Surrogate-model predictions for known or invented materials (not simulated directly)

MgAgN (magnesium silver nitride) [C2/m, No. 12], T = 300 K by ML-r²SCAN+rVV10 => median phonon lifetime (heat-carrying modes) 7 ps
CdLiO3 (cadmium lithium oxide) [P6_3/mmc, No. 194] by ML-r²SCAN+U => total magnetic moment per atom 0.02 μ_B/atom
BaV2GeO8 [P-3] by ML-r²SCAN + SOC => r²SCAN bandgap including SOC 3.7 eV
Zr-Cu-Al compound Zr3Cu3Al2 [P6_3/mcm, No. 193] by ML-DFT-r2SCAN => interband contribution to ε_2 at 1.5 eV 30
SrCaGe(001)/CaHBr(001) heterojunction by ML-r²SCAN+rVV10 with HSE06 band edges => CBO (SrCaGe − CaHBr) 0.3 eV
Ba2CaZrH2O4 [P4/mbm, No. 127] by ML-r²SCAN + SOC => linear spin-splitting coefficient of the conduction band 0.000 eV Å
Tl3Rh2Cl9 [Cm] by ML-r²SCAN + SOC => r²SCAN bandgap including SOC 1.2 eV
Ag3ZrF7 (silver zirconium fluoride) [Cm, No. 8] by ML-DFT-r2SCAN => n_max − n_min 0.05
Ti-Hf-Ba compound Ti5HfBa6 [Immm, No. 71] by ML-DFT-r2SCAN => ρλ product along the least favorable axis 83 ×10⁻¹⁶ Ω m²
La-Zn-Pd-Rh compound La6ZnPd3Rh5 [I-42m, No. 121] by ML-DFT-r2SCAN => VLT (10 nm film) 23 %
La2AgAlSe5 (lanthanum silver aluminum selenide) [Cmc2_1, No. 36] by ML-r²SCAN+rVV10 shifted to the HSE06 gap => estimated blueshift of the absorption onset from the bandgap 0.36 eV
Ti4TaB4N3 [P-3m1, No. 164] by ML-DFT-r2SCAN => volumetric mass density 6.9 g/cm3
Na2Ni(GeO3)2 [R-3, No. 148] by ML-r²SCAN+U => in-plane electron effective mass m*_ab 0.4 mₑ
Ba-La-Pd-Ga compound BaLaPd2Ga2 [P-3m1, No. 164] by ML-DFT-r2SCAN => absorptive part ε_2 of the complex permittivity for 633 nm light 10
GeAu6Al2 [P-3m1, No. 164] by ML-DFT-r2SCAN => lowest bulk plasmon energy 12 eV
TlNdS2 (thallium neodymium sulfide) [R-3m, No. 166] by ML-r²SCAN+rVV10 => in-plane (ab) hole effective mass 0.6 mₑ